Estimates, from a fitted model

compound | ML-estimated band gap [eV]
BaCo3Fe4O12 is 1.3
ZrCd3Sb2S2F16 is 4.5
Na2CuGeO3 is 2.8
ZnCr1.94Sn0.06S4 is 1.7
Co0.65Mn0.35Cu2O3 is 1.4
Ge0.65Sn0.35O2 is 4.1
Na3La0.99Ce0.01Nb2O8 is 4.6
Cs2HfBr6 is 4.2
Sr0.66Mg1.34NCl is 3.2
Ag3Ba0.2Sr1.8FeO6 is 1.1
Ge0.28Sn0.72Te is 0.36
SmGaO3 is 4.9
KCo(CN)4 is 5.0
monoclinic InS2 (C2/m) is 2.0
HfS1.89Se0.11 is 1.8
orthorhombic SrAl0.1Sn0.9O3 (Pnma) is 4.3